Machine-learning estimates, not calculations

| crystal | symmetry | system | method | result |
|---|---|---|---|---|
| m-hafnia | - | fluorine–arsenic defect pair (F_i–As_O) | ML-HSE06 | complex binding energy (energy released on pairing) for (As_O–F_i)^{+6} from As_O^{+7} + F_i^{-1} 2.77 eV |
| wurtzite aluminum nitride | - | molybdenum diffusing interstitially, neutral charge state | ML-r2SCAN | migration barrier 2.19 eV |
| 3C-silicon carbide | No. 216 | vacancy–palladium defect pair (V_C–Pd_C) | surrogate HSE06 | complex binding energy (energy released on pairing) for (Pd_C–V_C)^{+2} from Pd_C^{0} + V_C^{+2} 1.7 eV |